Surrogate-model predictions

Task: estimate the estimated HSE06 result for hafnium on the oxygen site neighboring selenium at the oxygen position in ordered Hf<sub>0.5</sub>Zr<sub>0.5</sub>O<sub>2</sub> [No. 7] (long-range-ordered alloy).
Answer: complex binding energy (positive if bound) for neutral defects 0.99 eV